# Approximate values from a learned model for materials that may not exist (not first-principles results)

ML-DFT (r2SCAN) run on ScVO4 in I41/a, Sc and V on each other's sites, charge: 0 finished: energy to exchange two nearby atoms = 3.08 eV
ML-DFT (r2SCAN) run on W5Ge3 in I4/mcm, #140, Ge_W–W_Ge double antisite, charge: 0 finished: energy to exchange two nearby atoms = 1.42 eV
ML-r2SCAN+rVV10 run on Nb2Te3 in C2/m, #12, Nb_Te–Te_Nb double antisite, charge: 0 finished: energy to exchange two nearby atoms = 4.70 eV
ML-DFT (r2SCAN) run on Sn2Al2Ba3 in Immm, #71, Al_Sn–Sn_Al double antisite, charge: 0 finished: energy to exchange two nearby atoms = 0.57 eV
ML-r2SCAN+U run on W4MgO12 in P-42m, #111, Mg_W–W_Mg double antisite, charge: 0 finished: energy to exchange two nearby atoms = 1.54 eV
ML-DFT (r2SCAN) run on Ru3Co in P-6m2, #187, Co_Ru–Ru_Co double antisite, charge: 0 finished: energy to exchange two nearby atoms = -0.11 eV
ML-DFT (r2SCAN) run on OPt3Ga2 in P6/mmm, #191, Ga_Pt–Pt_Ga double antisite, charge: 0 finished: energy to exchange two nearby atoms = 2.14 eV
ML-DFT (r2SCAN) run on Mn4N3 in C2/c, Mn and N on each other's sites, charge: 0 finished: energy to exchange two nearby atoms = 5.35 eV
ML-DFT (r2SCAN) run on Zn2MgN2 in P-3m1, #164, Mg_Zn–Zn_Mg double antisite, charge: 0 finished: energy to exchange two nearby atoms = 0.84 eV
ML-DFT (r2SCAN) run on Ti2SrMgO6 in I4mm, #107, Mg_Sr–Sr_Mg double antisite, charge: 0 finished: energy to exchange two nearby atoms = 2.46 eV
ML-DFT (r2SCAN) run on TmLaO3 in P63cm, Tm and La on each other's sites, charge: 0 finished: energy to exchange two nearby atoms = 0.43 eV
ML-DFT (r2SCAN) run on In14Ni3S22 in P-3m1, Ni and In on each other's sites, charge: 0 finished: energy to exchange two nearby atoms = 0.51 eV